Sr15Ga2I14O11 [P21/c] by ML-r2SCAN, without spin-orbit coupling, over all directions → conduction-band effective mass 0.44 m₀
BaTiO3/SrZr0.5Ge0.5O3 on SrTiO3(001) by an ML model of a dielectric-dependent hybrid+SOC (remark: this method failed a lab check) → band offset VBM(first layer) − VBM(second layer) 0.82 eV
K8TiV18In4Ru3Cl6 [P-1] by ML-r2SCAN+U (remark: without LO-TO splitting) → maximum zone-center phonon frequency (no LO-TO splitting) 408 cm⁻¹
Al₃ONS₂ [C2/m, monoclinic], Al vacancy by ML-HSE06 hybrid DFT (remark: further charges may be stable) → (+/0) level relative to the valence band maximum 0.84 eV
PtTa/a-HfSiO₄ interface, with 2 O/nm² at the interface by ML-r2SCAN meta-GGA (remark: a learned potential made the glass) → work of separation W_sep without relaxation 1.82 J/m²
non-crystalline As₁₀Sb₃₀Se₆₀ (at.%) by ML-r2SCAN with HSE06's shift (remark: a learned potential made the glass; this method failed a lab check) → predicted Tauc optical gap 1.38 eV
Zn₃(BO₃)(PO₄) [Pna2₁, orthorhombic], (011) surface plane by ML-r2SCAN meta-GGA → surface energy per unit area 0.84 J/m²
tetragonal PdHg(110) with a TiSi₂(001) [Cmcm] overlayer by ML-r2SCAN+rVV10 (remark: this method failed a lab check) → W_sep 2.32 J/m²